Properties predicted by machine learning for materials that may not exist (not calculations):

## interface between Pb(001) and YB6(111)
ML-r2SCAN+rVV10 results
remark: this method failed a lab check
interfacial work of separation: 0.74 J/m2

## Ru2VZn (Fm-3m, No. 225), (111) face
ML-r2SCAN results
surface energy γ: 2.75 J/m2

## zinc(II) selenide (P63mc, No. 186), Zn_Se
ML-HSE06 results
remark: further charges may be stable
transition level ε(0/-) measured from the VBM: 2.20 eV

## monolayer GaS/Pt(100) interface
ML-r2SCAN+rVV10 results
rigid work of separation: 1.28 J/m2

## Ba6PtMg2In (R3, No. 146)
ML-r2SCAN results
Drude plasma energy ħΩ_p: 1.60 eV

## Sn8Al8O19 (Cm, No. 8), (100) face
ML-r2SCAN results
surface energy γ: 0.57 J/m2

## Ge in W at 700 K
ML-r2SCAN results
grain boundary segregation free energy: -1.50 eV

## GaPd8Au2 (C2/m, No. 12)
ML-r2SCAN results
Drude plasma energy ħΩ_p: 4.03 eV